amorphous Sn79S21 oxide / ML-r2SCAN with HSE06's shift (remark: a learned potential made the glass; this method failed a lab check) / estimated optical gap E_opt from Tauc extrapolation 2.80 eV
Ba0.52Ge0.48O0.59N0.59 glass / ML-r2SCAN with HSE06's shift (remark: a learned potential made the glass; this method failed a lab check) / estimated optical gap E_opt from Tauc extrapolation 2.81 eV
amorphous In26Se35Te39 / ML-r2SCAN with HSE06's shift (remark: a learned potential made the glass; this method failed a lab check) / estimated optical gap E_opt from Tauc extrapolation 0.87 eV
amorphous Hf56W32Ti12 oxide / ML-r2SCAN with HSE06's shift (remark: a learned potential made the glass; this method failed a lab check) / estimated optical gap E_opt from Tauc extrapolation 4.11 eV
amorphous Mg60Co23Ba17 oxide / ML-r2SCAN with HSE06's shift (remark: a learned potential made the glass; this method failed a lab check) / estimated optical gap E_opt from Tauc extrapolation 3.93 eV
SiO2–ZnO–SrO glass (63 mol% SiO2, 22 mol% ZnO, 15 mol% SrO) / ML-r2SCAN with HSE06's shift (remark: a learned potential made the glass; this method failed a lab check) / estimated optical gap E_opt from Tauc extrapolation 5.10 eV
Te31Se27Sb24Ga18 glass / ML-r2SCAN with HSE06's shift (remark: a learned potential made the glass; this method failed a lab check) / estimated optical gap E_opt from Tauc extrapolation 0.98 eV
Hf0.62Si0.38O0.76N0.83 glass / ML-r2SCAN with HSE06's shift (remark: a learned potential made the glass; this method failed a lab check) / estimated optical gap E_opt from Tauc extrapolation 3.65 eV
Se51Ge38Te11 glass / ML-r2SCAN with HSE06's shift (remark: a learned potential made the glass; this method failed a lab check) / estimated optical gap E_opt from Tauc extrapolation 1.09 eV
amorphous Si51Hf27Ta22 oxide / ML-r2SCAN with HSE06's shift (remark: a learned potential made the glass; this method failed a lab check) / estimated optical gap E_opt from Tauc extrapolation 5.28 eV
amorphous Zr59La24Si17 oxide / ML-r2SCAN with HSE06's shift (remark: a learned potential made the glass; this method failed a lab check) / estimated optical gap E_opt from Tauc extrapolation 5.34 eV
amorphous Lu64Ba36 oxynitride with 50% N / ML-r2SCAN with HSE06's shift (remark: a learned potential made the glass; this method failed a lab check) / estimated optical gap E_opt from Tauc extrapolation 2.64 eV
non-crystalline In71As29 / ML-r2SCAN with HSE06's shift (remark: a learned potential made the glass; this method failed a lab check) / estimated optical gap E_opt from Tauc extrapolation 0.48 eV
Ge44Se25In16Sb15 glass / ML-r2SCAN with HSE06's shift (remark: a learned potential made the glass; this method failed a lab check) / estimated optical gap E_opt from Tauc extrapolation 0.28 eV
Ag44Se25Ga22Si9 glass / ML-r2SCAN with HSE06's shift (remark: a learned potential made the glass; this method failed a lab check) / estimated optical gap E_opt from Tauc extrapolation 1.16 eV
Te34Si24Ga22Bi20 glass / ML-r2SCAN with HSE06's shift (remark: a learned potential made the glass; this method failed a lab check) / estimated optical gap E_opt from Tauc extrapolation 0.70 eV
La0.78Mg0.12Si0.1O1.16N0.22 glass / ML-r2SCAN with HSE06's shift (remark: a learned potential made the glass; this method failed a lab check) / estimated optical gap E_opt from Tauc extrapolation 3.44 eV
amorphous Ba74Mn26 oxide / ML-r2SCAN with HSE06's shift (remark: a learned potential made the glass; this method failed a lab check) / estimated optical gap E_opt from Tauc extrapolation 3.42 eV
SiO2–MgO–La2O3 glass (48.2 mol% SiO2, 47.1 mol% MgO, 4.7 mol% La2O3) / ML-r2SCAN with HSE06's shift (remark: a learned potential made the glass; this method failed a lab check) / estimated optical gap E_opt from Tauc extrapolation 6.44 eV
amorphous Si78Sc22 oxide / ML-r2SCAN with HSE06's shift (remark: a learned potential made the glass; this method failed a lab check) / estimated optical gap E_opt from Tauc extrapolation 6.28 eV
amorphous Al75Nb17Hf8 oxide / ML-r2SCAN with HSE06's shift (remark: a learned potential made the glass; this method failed a lab check) / estimated optical gap E_opt from Tauc extrapolation 4.47 eV
TeO2–BaO–TiO2 glass (64 mol% TeO2, 22 mol% BaO, 14 mol% TiO2) / ML-r2SCAN with HSE06's shift (remark: a learned potential made the glass; this method failed a lab check) / estimated optical gap E_opt from Tauc extrapolation 3.69 eV
HfO2–La2O3–SiO2–TiO2 glass (56.4 mol% HfO2, 10.5 mol% La2O3, 19.9 mol% SiO2, 13.3 mol% TiO2) / ML-r2SCAN with HSE06's shift (remark: a learned potential made the glass; this method failed a lab check) / estimated optical gap E_opt from Tauc extrapolation 4.52 eV
Te64In30Si6 glass / ML-r2SCAN with HSE06's shift (remark: a learned potential made the glass; this method failed a lab check) / estimated optical gap E_opt from Tauc extrapolation 0.89 eV
HfO2–Ta2O5–Nb2O5–Y2O3 glass (58.2 mol% HfO2, 25.5 mol% Ta2O5, 11.3 mol% Nb2O5, 5 mol% Y2O3) / ML-r2SCAN with HSE06's shift (remark: a learned potential made the glass; this method failed a lab check) / estimated optical gap E_opt from Tauc extrapolation 4.52 eV
B2O3–Al2O3–CaO–SiO2 glass (27.6 mol% B2O3, 21.6 mol% Al2O3, 34.3 mol% CaO, 16.4 mol% SiO2) / ML-r2SCAN with HSE06's shift (remark: a learned potential made the glass; this method failed a lab check) / estimated optical gap E_opt from Tauc extrapolation 6.63 eV
amorphous Ta38Cu33Si29 oxide / ML-r2SCAN with HSE06's shift (remark: a learned potential made the glass; this method failed a lab check) / estimated optical gap E_opt from Tauc extrapolation 4.52 eV
amorphous Ca63Zr31Ba6 oxide / ML-r2SCAN with HSE06's shift (remark: a learned potential made the glass; this method failed a lab check) / estimated optical gap E_opt from Tauc extrapolation 5.04 eV
In48Sb37S15 glass / ML-r2SCAN with HSE06's shift (remark: a learned potential made the glass; this method failed a lab check) / estimated optical gap E_opt from Tauc extrapolation 0.27 eV
Se54Ge34As12 glass / ML-r2SCAN with HSE06's shift (remark: a learned potential made the glass; this method failed a lab check) / estimated optical gap E_opt from Tauc extrapolation 1.26 eV
B0.69Mg0.31O1.06N0.19 glass / ML-r2SCAN with HSE06's shift (remark: a learned potential made the glass; this method failed a lab check) / estimated optical gap E_opt from Tauc extrapolation 5.91 eV
Nb2O5–B2O3 glass (56 mol% Nb2O5, 44 mol% B2O3) / ML-r2SCAN with HSE06's shift (remark: a learned potential made the glass; this method failed a lab check) / estimated optical gap E_opt from Tauc extrapolation 4.33 eV